{"formula": "NiAgSb2Rh", "sg": "P-4m2", "xc": "ML-r2SCAN meta-GGA", "bulk modulus K [GPa]": 118}
{"formula": "HfTaMo6(311) slab", "sg": "Amm2", "xc": "ML-r2SCAN meta-GGA", "workfunction [eV]": 4.17}
{"formula": "Zr2TaSe6", "sg": "C2/m", "xc": "ML-r2SCAN+rVV10", "bulk modulus K [GPa]": 35.0}
{"formula": "interface of AgNbO3 with AgTaO3 on GdScO3(001)", "xc": "an ML model of a dielectric-dependent hybrid with spin–orbit coupling", "remark": "this method failed a lab check", "valence-band edge of AgNbO3 above that of AgTaO3 [eV]": 0.24}
{"formula": "Ti", "sg": "P63/mmc", "case": "dilute limit of Ca doping", "xc": "ML-r2SCAN meta-GGA", "E_sol relative to the pure solute element [eV]": 2.17}
{"formula": "CaMgSe2", "sg": "P4/mmm", "xc": "ML-r2SCAN meta-GGA", "modulus of rigidity (G) [GPa]": 39.7}
{"formula": "ZnGa2SiO6", "sg": "P2/m", "xc": "ML-r2SCAN meta-GGA", "bulk modulus K [GPa]": 139}
{"formula": "In0.9375Al0.0625As/MgSe0.625Te0.375 on GaSb(001)", "xc": "ML-HSE06 with spin–orbit coupling", "remark": "this method failed a lab check", "valence-band edge of In0.9375Al0.0625As above that of MgSe0.625Te0.375 [eV]": 1.02}